{"compound": "LaPd5/ZnO(10-10) Schottky junction", "method": "ML-r2SCAN with HSE06 band edges", "remark": "this method failed a lab check", "electron barrier [eV]": -0.22}
{"compound": "Ti3Rh5/diamond(001) Schottky junction", "method": "ML-r2SCAN with HSE06 band edges", "remark": "this method failed a lab check", "electron barrier [eV]": 4.17}
{"compound": "ReB2/AlAs(110) Schottky junction", "method": "ML-r2SCAN with HSE06 band edges", "remark": "this method failed a lab check", "electron barrier [eV]": 0.64}
{"compound": "TiSi2 on AlN(000-1)", "method": "ML-r2SCAN with HSE06 band edges", "remark": "this method failed a lab check", "electron barrier [eV]": 2.17}
{"compound": "TiZn2/β-Ga2O3(100) Schottky junction", "method": "ML-r2SCAN with HSE06 band edges", "remark": "this method failed a lab check", "electron barrier [eV]": 0.13}
{"compound": "Nb3Au2 on Ga2AsSb(110)", "method": "ML-r2SCAN with HSE06 band edges", "remark": "this method failed a lab check", "electron barrier [eV]": 0.13}
{"compound": "VIr/diamond(111) Schottky junction", "method": "ML-r2SCAN with HSE06 band edges", "remark": "this method failed a lab check", "electron barrier [eV]": 4.06}
{"compound": "Sc3CoC4/H-terminated diamond(110) Schottky junction", "method": "ML-r2SCAN with HSE06 band edges", "remark": "this method failed a lab check", "electron barrier [eV]": 4.80}